Sr vacancy (Va_Sr) diffusion in Sr2CuNSe in P4/mmm (ion charge: 3, path: the easiest) was studied in ML-r²SCAN on a learned potential's paths, where its migration barrier equals 0.92 eV.
Si vacancy (Va_Si) diffusion in Mg2Si3O8 in C2/m (ion charge: 2, path: the easiest) was studied in ML-HSE06 on a learned potential's paths, where its migration barrier equals 1.94 eV.
Y migration by the vacancy mechanism in Y3Ge in P42/n (path: the easiest) was studied in ML-r²SCAN on a learned potential's paths, where its migration barrier equals 0.78 eV.
Pb migration by the vacancy mechanism in Pb3Ga10GeO20 in C2/m (charge: 1, path: the easiest) was studied in ML-HSE06 on a learned potential's paths, where its migration barrier equals 2.01 eV.
W vacancy (Va_W) diffusion in Mn2FeWO6 in R3 (ion charge: 2, path: the easiest) was studied in ML-r²SCAN on a learned potential's paths, where its migration barrier equals 2.40 eV.
C_i migration in Ta7Ru6C8 in P6/m (path: the easiest) was studied in ML-r²SCAN on a learned potential's paths, where its migration barrier equals 1.40 eV.
O vacancy (Va_O) diffusion in Cs3LuSb2O6 in P-3m1 (ion charge: -2, path: the easiest) was studied in ML-r²SCAN on a learned potential's paths, where its migration barrier equals 0.83 eV.
Rb_i migration in CsRbBi2 in P21 (ion charge: 2, path: the easiest) was studied in ML-r²SCAN on a learned potential's paths, where its migration barrier equals 0.17 eV.
Within ML-r²SCAN on a learned potential's paths, Pt migration by the interstitial mechanism in TiPt in P4/mmm (path: the easiest) is found to have a migration barrier of 0.57 eV.
Within ML-r²SCAN+U on a learned potential's paths, Ru migration by the vacancy mechanism in RuCoO4 in C2/c (charge: 3, path: the easiest) is found to have a migration barrier of 2.57 eV.
Sr vacancy (Va_Sr) diffusion in SrSnGe in P-3m1 (path: the easiest) was studied in ML-r²SCAN on a learned potential's paths, where its migration barrier equals 1.33 eV.
Within ML-HSE06 on a learned potential's paths, F vacancy (Va_F) diffusion in Sr5Sb3F in I4/mcm (ion charge: -1, path: the easiest) is found to have a migration barrier of 2.14 eV.
Within ML-r²SCAN+U on a learned potential's paths, Cu vacancy (Va_Cu) diffusion in Cu3WO6 in Pa-3 (ion charge: 2, path: the easiest) is found to have a migration barrier of 1.04 eV.
Within ML-r²SCAN+rVV10 on a learned potential's paths, S_i migration in Cs3NbS4 in I-43m (path: the easiest) is found to have a migration barrier of 0.55 eV.
Within ML-r²SCAN on a learned potential's paths, Sc vacancy (Va_Sc) diffusion in Sc4C3 in I-43d (ion charge: 3, path: the easiest) is found to have a migration barrier of 0.92 eV.
As_i migration in PdAs2Te2 in R-3m (path: the easiest) was studied in ML-r²SCAN on a learned potential's paths, where its migration barrier equals 0.45 eV.